# Estimates from a network trained on simulations for known or invented materials (not calculations)

At the ML-HSE06 level, LaTiOSe2 (space group C2/m) shows a predicted band-gap energy of 1.08 eV.
According to ML-HSE06, FeZn31Sb8As24 (space group Cm) has a predicted band-gap energy of 0.47 eV.
According to ML-HSE06, PtMn11O48 (space group C2) has a predicted band-gap energy of 1.58 eV.
According to ML-HSE06, C13H16Ru (space group P-1) has a predicted band-gap energy of 3.82 eV.
At the ML-HSE06 level, NH4SnBr3 (space group Pnma) shows a predicted band-gap energy of 3.29 eV.
According to ML-HSE06+D3, La3YTl4S2O6 (space group Cc) has a predicted band-gap energy of 2.41 eV.
According to ML-HSE06, Rb4AgSb2AuS8 (space group P21/c) has a predicted band-gap energy of 2.49 eV.
At the ML-HSE06 level, Ag3InHfO5 (space group P31m) shows a predicted band-gap energy of 1.91 eV.
According to ML-HSE06, Cs2MnSc2F12·6H2O (space group P21/c) has a predicted band-gap energy of 5.65 eV.
According to ML-DD-RSH-CAM with spin-orbit coupling, CaMgTe2 (space group R-3m) has a predicted band-gap energy of 2.39 eV.
According to ML-HSE06, TaNbCu2Ag4S8 (space group P-42m) has a predicted band-gap energy of 2.52 eV.
According to ML-DD-r2SCANH with spin-orbit coupling, NaZnTe (space group I41md) has a predicted band-gap energy of 1.90 eV.